Crystal	Symmetry	System	Method	Ionization energy [eV]
MgIn2S4 (magnesium thioindate)	R-3m, no. 166	(11-23) slab	ML-r2SCAN+rVV10	5.92
CdGaSbSe	Pca21	(301) surface	ML-r2SCAN+rVV10	5.22
NaBC4O8	Cmcm	(010) surface	ML-DFT (r2SCAN)	7.08
Ge2ON2	Aea2	(110) surface	ML-DFT (r2SCAN)	6.86